# Predictions of a model fitted to DFT for materials that may not exist

- amorphous Sr35Ta25Al24Si16 oxide: ML-r²SCAN (remark: a learned potential made the glass) energy of formation -3.16 eV/atom
- amorphous Si48Al34Mg18 oxide: ML-r²SCAN (remark: a learned potential made the glass) energy of formation -2.98 eV/atom
- a-Se₀.₆₇In₀.₁₅Si₀.₁₃Sb₀.₀₅: ML-r²SCAN+D3 (remark: a learned potential made the glass) energy of formation -0.41 eV/atom
- a-S₀.₅₆Ge₀.₂₉As₀.₁₅: ML-r²SCAN+D3 (remark: a learned potential made the glass) energy of formation -0.19 eV/atom
- a-Si₀.₅₇Ti₀.₄₃O₂: ML-r²SCAN (remark: a learned potential made the glass) energy of formation -2.94 eV/atom
- amorphous silicon aluminum tantalum yttrium oxynitride (Al/(Si+Al+Ta+Y) = 0.39, Ta/(Si+Al+Ta+Y) = 0.12, Y/(Si+Al+Ta+Y) = 0.09, N/(N+O) = 0.2): ML-r²SCAN (remark: a learned potential made the glass) energy of formation -2.65 eV/atom
- amorphous La60Sb40 oxide: ML-r²SCAN (remark: a learned potential made the glass) energy of formation -2.84 eV/atom
- amorphous Ge31As15Te54: ML-r²SCAN+D3 (remark: a learned potential made the glass) energy of formation 0.08 eV/atom
- amorphous Si72Ta28 oxide: ML-r²SCAN (remark: a learned potential made the glass) energy of formation -2.92 eV/atom
- a-Te₀.₇₁Sn₀.₁₇Si₀.₁₂: ML-r²SCAN+D3 (remark: a learned potential made the glass) energy of formation -0.01 eV/atom
- a-La₀.₆₆Si₀.₂₅Ta₀.₀₉O₁.₇₁: ML-r²SCAN (remark: a learned potential made the glass) energy of formation -3.47 eV/atom
- amorphous Ge–Sb–Te (21 at.% Ge, 14 at.% Sb and 65 at.% Te): ML-r²SCAN+D3 (remark: a learned potential made the glass) energy of formation 0.03 eV/atom
- a-Se₀.₅₈As₀.₂₇Ga₀.₁₅: ML-r²SCAN+D3 (remark: a learned potential made the glass) energy of formation -0.22 eV/atom
- amorphous Ge23As15Se28Te34: ML-r²SCAN+D3 (remark: a learned potential made the glass) energy of formation -0.01 eV/atom
- a-Ga₀.₄₈Ta₀.₃₂Sr₀.₁₂Ti₀.₀₈O₁.₈: ML-r²SCAN (remark: a learned potential made the glass) energy of formation -2.72 eV/atom
- a-Mg₀.₅₈Si₀.₂₅Ta₀.₀₉Al₀.₀₈O₁.₄₃: ML-r²SCAN (remark: a learned potential made the glass) energy of formation -2.94 eV/atom